Machine-learning estimates, not calculations

surrogate r²SCAN+rVV10 run on ScSe (100)/TiRu (100) finished: W_sep = 2.6 J/m^2
surrogate r²SCAN+rVV10 run on B-terminated MgB2 (10−14) (aluminium diboride type) with an Au (001) overlayer (remark: this method has passed no lab check, and failed one on pairs that react) finished: W_sep = 2.4 J/m^2